Ge3Se4 (P-1, #2), Se_i migration, path: the easiest
functional: ML-HSE06 on a learned potential's paths
migration energy: 0.5 eV

O3PbTi (Pbam, #55), Pb diffusion via vacancies, ion charge: 2, path: the easiest
functional: ML-r2SCAN on a learned potential's paths
migration energy: 2.7 eV

Fe5P8 (C2/m, #12), Fe diffusion via vacancies, ion charge: 2, path: the easiest
functional: ML-r2SCAN+rVV10 on a learned potential's paths
migration energy: 2.8 eV

Nb3W (Fm-3m, #225), Nb_i migration, path: the easiest
functional: ML-r2SCAN on a learned potential's paths
migration energy: 0.1 eV

Ag2O3Ti (P6_3cm, #185), O diffusion via vacancies, ion charge: -2, path: the easiest
functional: ML-r2SCAN+U on a learned potential's paths
migration energy: 0.5 eV

RaO (P4/nmm), Ra migration by the vacancy mechanism, charge: 2, path: the easiest
functional: ML-r2SCAN+rVV10 on a learned potential's paths
migration energy: 1.0 eV

S2Sn (P-3m1, #164), S diffusion via vacancies, ion charge: -2, path: the easiest
functional: ML-HSE06 on a learned potential's paths
migration energy: 1.3 eV

BaAl2O4 (P21), Ba migration by the interstitial mechanism, charge: 2, path: the easiest
functional: ML-HSE06 on a learned potential's paths
migration energy: 1.2 eV